Within ML-r2SCAN+rVV10, amorphous Y46Sn24Hf19Sb11 oxide (remark: a learned potential made the glass) is found to have a volumetric mass density of 6.5 g/cm3.
the TaB/Si (001) metal-semiconductor junction was studied in ML-r2SCAN, where its interfacial energy γ equals 2.0 J/m^2.